Please note that all values here are machine-learned estimates of the indicated method's results, not actual calculations or measurements. Some random noise has been added.

In the surrogate r²SCAN description of iron at an interstitial site at the boundary between Ge (111) and a film of Gd₅Si₃ (remark: an idealized interface), the best-site segregation energy (interface minus semiconductor interior) is -3.4 eV.
The predicted binding energy (positive if they attract) (between neutral defects) for an O substitutional on F next to a N substitutional on F in cubic calcium fluoride, using surrogate HSE, is 2.6 eV.
The value we adopt for the surrogate HSE pair dissociation energy (energy needed to split the neutral pair into isolated neutral defects) of the first-neighbour pair formed by the fluorine-on-S substitution and an adsorbed lithium atom in MoS₂ monolayer is 1.06 eV.
This section concerns the interface between Nb (110) and HfO₂ (101) (tetragonal zirconia type) containing 5.9 boron atoms per square nanometre (remark: not checked against measurements), whose work of separation after relaxation in surrogate r²SCAN is 1.2 J/m2.
If surrogate r²SCAN is used for nitrogen on a host lattice site at the interface of Si (100) with an overlayer of Ca (remark: an idealized interface), the resulting segregation energy is -3.1 eV.
With surrogate r²SCAN, the relaxed separation work for Mg (0001)/B-terminated aluminium diboride-type MgB₂ (0001) with carbon at 1.14 monolayer coverage between film and substrate (remark: not checked against measurements) is about 2.14 J/m2.
Entry for an interface holding carbon impurities at 1.3e15 cm⁻² between Cu (001) and CrB-type TaB (111) (remark: not checked against measurements): surrogate r²SCAN relaxed adhesion energy (work per area to split the interface, minimized over which surface keeps the impurity) = 1.8 J/m2.
The surrogate r²SCAN result for the impurity-modified work of separation of Au (111) on SrO-terminated cubic perovskite-type SrTiO₃ (001) with 12.1 atoms of aluminum per square nanometre where the two meet (remark: not checked against measurements) is 1.2 J/m2.
Property: relaxed separation work; system: the Au (111)/rock salt-type HfN (110) junction incorporating 1/3 ML of boron (remark: this method has passed no lab check, and failed one on pairs that react); surrogate r2SCAN+rVV10 value: 3.4 J/m2.
